Estimates, from a fitted model

For each compound: ML-estimated bulk modulus [GPa]; ML-estimated isotropic shear modulus [gigapascals]; ML-estimated Debye temperature θ_D [kelvin]
Co2S3O9 | 42.7, 27, 390
I41md RhPO4 | 100, 58, 483
AlPdMn | 107, 47, 324
Ba3MoNb0.92Ta0.08O8.5 | 70, 39, 323
Fm-3m Ni2FeH6 | 130, 62, 571
NaH0.98F0.02 | 20.7, 18, 500
Al0.1Fe0.9O2H | 135, 64, 580
ZrCsON | 68, 30, 261